Formula  Symmetry  Case  Functional  Diffusion energy barrier [eV]
Mn₂TaGe  Imm2, No. 44  Vac(Mn) migration, path: the easiest  ML-r2SCAN on a learned potential's paths  0.83
Sc₄Ag₂₄Se₁₁  I4̄3m, No. 217  Seᵢ diffusion, path: the easiest  ML-r2SCAN on a learned potential's paths  0.59